Output of a DFT surrogate for possibly hypothetical materials (not first-principles results)

Task: estimate the ML-r²SCAN result for monoclinic Pt2Cu5 (C2/m, monoclinic).
Answer: ħω_p (max) 6.13 eV

Q: What does ML-r²SCAN give for hexagonal Hf4KP2S (P-6m2, hexagonal)?
A: The ħω_p (max) is 3.71 eV.

Task: estimate the ML-r²SCAN result for hexagonal Zn2GaSb (P-6m2, hexagonal).
Answer: ħω_p (max) 7.68 eV

Q: What does ML-r²SCAN give for rhombohedral Y4MnIn3 (R-3m, rhombohedral)?
A: The ħω_p (max) is 3.26 eV.

Task: estimate the ML-r²SCAN result for V3CrHf12 (P4/mmm).
Answer: ħω_p (max) 3.06 eV

Task: estimate the ML-r²SCAN result for trigonal Sr2Pd4Zn3Ge (P-3m1, trigonal).
Answer: ħω_p (max) 4.92 eV

Task: estimate the ML-r²SCAN result for monoclinic Pt4GeAs3 (Pm, monoclinic).
Answer: ħω_p (max) 4.37 eV

Task: estimate the ML-r²SCAN result for monoclinic FeTa2O4 (C2/m, monoclinic).
Answer: ħω_p (max) 3.11 eV

Q: What does ML-r²SCAN give for tetragonal MgRh2Ga2 (I4/mmm, tetragonal)?
A: The ħω_p (max) is 4.89 eV.

Task: estimate the ML-r²SCAN result for rhombohedral Co3Cu2 (R-3m, rhombohedral).
Answer: ħω_p (max) 7.17 eV

Q: What does ML-r²SCAN give for tetragonal MoPdAg2 (P4/nmm, tetragonal)?
A: The ħω_p (max) is 6.16 eV.

Q: What does ML-r²SCAN give for trigonal Ba6Sr6NiIrPt2 (P-31c, trigonal)?
A: The ħω_p (max) is 1.92 eV.

Q: What does ML-r²SCAN give for trigonal GdHf2ScIrRu3 (P-3m1, trigonal)?
A: The ħω_p (max) is 4.24 eV.

Task: estimate the ML-r²SCAN result for hexagonal Nb2Co3Zn (P63/mmc, hexagonal).
Answer: ħω_p (max) 3.10 eV

Q: What does ML-r²SCAN give for CsRuIrAs2 (I-4m2)?
A: The ħω_p (max) is 3.18 eV.

Q: What does ML-r²SCAN give for Sc2CrPt3Ge4 (P-4m2)?
A: The ħω_p (max) is 3.63 eV.

Task: estimate the ML-r²SCAN result for tetragonal La2PdCo3Al4 (P-4m2, tetragonal).
Answer: ħω_p (max) 2.59 eV

Task: estimate the ML-r²SCAN result for orthorhombic Sc2Ni3Zn (Fmmm, orthorhombic).
Answer: ħω_p (max) 4.63 eV

Task: estimate the ML-r²SCAN result for Ba8RhPt2Ag (P4mm).
Answer: ħω_p (max) 1.82 eV

Task: estimate the ML-r²SCAN result for monoclinic La4Si2Cu (Cc, monoclinic).
Answer: ħω_p (max) 1.51 eV

Q: What does ML-r²SCAN give for tetragonal HoV6B4Ir2N (I4/mmm, tetragonal)?
A: The ħω_p (max) is 3.05 eV.

Q: What does ML-r²SCAN give for Zr5Si2As (I4/mcm)?
A: The ħω_p (max) is 2.69 eV.

Task: estimate the ML-r²SCAN result for LaNiInSn2 (Cmmm).
Answer: ħω_p (max) 4.40 eV

Task: estimate the ML-r2SCAN+rVV10 result for tetragonal Au2FeSe4 (P-42m, tetragonal).
Answer: ħω_p (max) 1.89 eV

Q: What does ML-r²SCAN give for Y10Hf6Al4SiSb4 (R3m)?
A: The ħω_p (max) is 1.83 eV.

Task: estimate the ML-r²SCAN result for BaRh6SiSb3 (P-6m2).
Answer: ħω_p (max) 3.23 eV

Q: What does ML-r²SCAN give for orthorhombic SrMg2Au6 (Immm, orthorhombic)?
A: The ħω_p (max) is 5.60 eV.

Task: estimate the ML-r²SCAN result for rhombohedral CaCuAu4Zn2 (R-3m, rhombohedral).
Answer: ħω_p (max) 6.90 eV

Task: estimate the ML-r²SCAN result for tetragonal Ba2Au2Al6As3 (I4mm, tetragonal).
Answer: ħω_p (max) 3.52 eV

Task: estimate the ML-r²SCAN result for monoclinic Zr3Cd7Bi4 (C2/m, monoclinic).
Answer: ħω_p (max) 3.09 eV

Task: estimate the ML-r²SCAN result for trigonal Li14La3Y3B4 (P-3m1, trigonal).
Answer: ħω_p (max) 2.52 eV

Q: What does ML-r2SCAN+rVV10 give for orthorhombic CuSn4As3 (Fmm2, orthorhombic)?
A: The ħω_p (max) is 4.04 eV.